Surrogate-model predictions

* hexagonal LaCu2(10-11) on top of cubic Ge(111): estimated r2SCAN+rVV10 (remark: this method failed a lab check: work of separation) work of separation W_sep 2.17 J/m^2
* rhombohedral PdCoO2(01-12) on top of tetragonal ZrH2(101): estimated r2SCAN+rVV10 work of separation W_sep 2.67 J/m^2
* Fm-3m SrCl2(111) on F-43m ZnTe(110): estimated r2SCAN+rVV10 work of separation W_sep 0.26 J/m^2
* hexagonal NbN(10-10) on top of tetragonal GeO2(100): estimated r2SCAN+rVV10 (remark: this method failed a lab check: work of separation) work of separation W_sep 1.15 J/m^2